amorphous Al72As20Ta8 oxide
functional: an ML model of a learned potential
volumetric mass density: 3.68 g/cm³

Hf2ON2 [P1], interstitial Cu
functional: an ML model of the study of a defect (r2SCAN, against HSE06's band edges)
remark: further charges may be stable
formation energy of the defect with the Fermi level at mid-gap, under growth conditions that favour it: 2.18 eV